Neural-network predictions for known or invented materials:

When crystalline HfW on top of ZrO2 is calculated with ML-r2SCAN meta-GGA (remark: a learned potential made the glass), the unrelaxed work of adhesion is 4.3 J m-2.

When the (081) surface of Ca2Ni2In in Cmmm is calculated with ML-r2SCAN meta-GGA, the E_vac − E_F is 3.2 eV.

When Ti2Co2GeTe in I-42d, No. 122 is calculated with ML-r²SCAN+rVV10 (remark: without LO-TO splitting), the maximum zone-center phonon frequency (no LO-TO splitting) is 312 cm^-1.

We ran ML-r²SCAN+U on RaWO4 in P21/c, No. 14 and found that its bulk modulus B_0 is 70 GPa.

When Y2Ru2O7 pyrochlore is calculated with ML-r2SCAN meta-GGA, the electron band mass is 1.3 m_e.

When amorphous SiTaOxNy (Si:Ta = 73:27, O:N = 87:13) is calculated with ML-HSE06 hybrid DFT (remark: a learned potential made the glass), the estimated energy gap including band tails is 3.8 eV.

When Zn8InPtS in C2/m is calculated with ML-r2SCAN meta-GGA, the ω_p is 5.0 eV.

We ran ML-r2SCAN meta-GGA on Sr4HfN4 in P-1, No. 2 (remark: without LO-TO splitting) and found that its maximum zone-center phonon frequency (no LO-TO splitting) is 669 cm^-1.

We ran ML-r²SCAN+rVV10 with HSE06 band edges on P41212 SiO2(100) on Fm-3m CaTe(100) and found that its ΔE_v (SiO2 relative to CaTe) is -3.8 eV.

We ran ML-r²SCAN+rVV10 on KLi2AlCl6 in R3, No. 146 and found that its valence-band hole effective mass is 7 m_e.

When P4/mmm NbIr(101) on R-3m YOF(0001) is calculated with ML-r²SCAN+rVV10 with HSE06 band edges (remark: this method failed a lab check), the barrier height Φ_Bn is 2.3 eV.

We ran ML-r²SCAN+rVV10 on amorphous Ge19Te55P26 (remark: a learned potential made the glass) and found that its mass density is 4.9 g/cm^3.

When the Cd2SeTe(110)–Ta3B4 interface is calculated with ML-r²SCAN with HSE06 band edges (remark: this method failed a lab check), the barrier height Φ_Bn is -0.3 eV.

When a Nb(110) coating on Sr-terminated SrSnO3(010) (orthorhombic perovskite type) is calculated with ML-r²SCAN+rVV10 with HSE06 band edges, the barrier height Φ_Bn is -0.2 eV.

We ran ML-HSE06 + SOC on InP/In0.125Al0.3125Ga0.5625As0.5625Sb0.4375 on a (001) InP substrate (remark: this method failed a lab check) and found that its ΔE_c (In0.125Al0.3125Ga0.5625As0.5625Sb0.4375 relative to InP) is 0.4 eV.

When bilayer RhSeCl is calculated with ML-r²SCAN+rVV10 (remark: this method failed a lab check), the interfacial work of separation is 0.28 J m-2.

We ran ML-HSE06 hybrid DFT on K2Rb2P2S6 in C2/m and found that its estimated VBM–CBM gap is 3.7 eV.

We ran ML-r²SCAN+rVV10 on ordered Cs0.875Na0.125Pb in Pa-3, No. 205 and found that its valence-band hole effective mass is 1.7 m_e.

When amorphous Si0.65Zr0.17Zn0.18O1.82 is calculated with ML-r²SCAN with HSE06's shift (remark: a learned potential made the glass; this method failed a lab check), the estimated band gap energy by the Tauc method is 5.8 eV.

We ran ML-r²SCAN with HSE06's shift on amorphous Si8Ge9Te75Se8 (remark: a learned potential made the glass; this method failed a lab check) and found that its estimated band gap energy by the Tauc method is 0.7 eV.

We ran ML-r²SCAN+rVV10 on amorphous Si44H24C20N12 at 2.041 g/cm³ (remark: a learned potential made the glass) and found that its formation energy E_f is -0.1 eV/atom.

We ran ML-r2SCAN meta-GGA on the (110) surface plane of ScVB4 in Pbam, No. 55 and found that its surface energy per unit area is 3.0 J m-2.

We ran an ML model of a dielectric-dependent hybrid + SOC on β-Al1.25Ga0.75O3/β-In0.25Ga1.75O3 on a (−201) β-Ga2O3 substrate (remark: this method failed a lab check) and found that its ΔE_v (β-Al1.25Ga0.75O3 relative to β-In0.25Ga1.75O3) is -0.4 eV.

We ran ML-r2SCAN meta-GGA on an amorphous SiO2/HfO2 gate stack with 75% Lu–25% Mg oxide dipole layer (remark: a learned potential made the glass; this method failed a lab check; the HfO2 is largely crystalline) and found that its threshold voltage shift ΔV_th is -0.26 V.